Machine-learning estimates, not calculations

| compound | space group | system | method | result |
|---|---|---|---|---|
| CuAu-type InGaAs2 | - | Cu interstitial neighboring substitutional Fe on the Ga site, an ordered alloy | ML-hybrid DFT (HSE06) | binding energy (positive if they attract) (Fe_Ga(-1) + Cu_i(+1) → Fe_Ga–Cu_i(0)) 0.57 eV |
| HfZrO4 (hafnium zirconium oxide) | #7 | substitutional Ta on the Hf site neighboring substitutional Ge on the Zr site, an ordered alloy | ML-hybrid DFT (HSE06) | binding energy (positive if they attract) (Ge_Zr(-2) + Ta_Hf(-3) → Ge_Zr–Ta_Hf(-5)) -0.45 eV |
| wurtzite GaN | P63mc | W on Ga's site next to a vacancy of Ga | ML-hybrid DFT (HSE06) | binding energy (positive if they attract) (W_Ga(+2) + v_Ga(-2) → W_Ga–v_Ga(0)) 3.56 eV |
| rutile GeO2 | #136 | substitutional Ca on the Ge site neighboring substitutional As on the Ge site | ML-estimated hybrid DFT (HSE06) | binding energy (positive if they attract) (between neutral defects) 3.65 eV |
| 4H-SiC | #186 | substitutional F on the C site neighboring substitutional Al on the Si site | ML-estimated hybrid DFT (HSE06) | binding energy (positive if they attract) (between neutral defects) 4.09 eV |
| AlAs (aluminum arsenide) | - | Zn(i) diffusion, q = +2 | ML-predicted hybrid DFT (HSE06) | migration barrier 0.55 eV |
| bixbyite In2O3 | #206 | substitutional Sn on the In site neighboring substitutional P on the In site | ML-hybrid DFT (HSE06) | binding energy (positive if they attract) (P_In(+2) + Sn_In(+1) → P_In–Sn_In(+3)) -0.4 eV |
| α-quartz SiO2 | - | substitutional F on the O site neighboring substitutional As on the O site | estimated hybrid DFT (HSE06) | binding energy (positive if they attract) (As_O(+1) + F_O(+1) → As_O–F_O(+2)) -0.22 eV |